Estimates, from a fitted model

Working with chromium selenide bromide? Remember its ML-estimated highest phonon frequency is 271 cm⁻¹.

RT ML-estimated formation enthalpy of Dy6Hg4O12S: -2.72 eV per atom

The room-temperature ML-estimated average volume per atom of ZrAu2 comes to 18.34 Å³ per atom.

Caption: DyCrAs3 unit cell. ML-estimated electrical resistivity: 337 microhm-centimetres.

Does anyone have the ML-estimated band gap of NaSrGaSe3 handy?
It's 3.00 electron-volts.

barium orthogermanate is described by an ML-estimated Debye temperature of 317 K.

Does anyone have the ML-estimated band gap of Rb3Ga2Bi3Te7S4 handy?
It's 0.83 electronvolts.

The ML-estimated bandgap exhibited by Si0.02Ge3.98Te5 is 1.00 electronvolts.

We take the ML-estimated characteristic Debye temperature of Co0.9Nb0.1Te1.88 to be 320 K.

For the model, MnH15Cl3O5N2 gets an ML-estimated heat conductivity of 3.6 W/(m K).

- CaZrTi2O7 (C2): ML-estimated low-frequency dielectric constant ~ 41

Datasheet — CaAu2Al2
ML-estimated melting point T_m ........ 1400 K

Ge2IrSe is described by an ML-estimated enthalpy of formation from the elements of -0.41 eV/atom.

BaRu2, ML-estimated ΔH_f: 0.07 eV atom⁻¹ (RT)

This thesis concerns stannite Cu2CoGeSe4, which has an ML-estimated lattice constant a of 0.5483 nm.

Using RbHo2Tl3Se5? Its ML-estimated volume per atom V₀ is 30.0 Å³.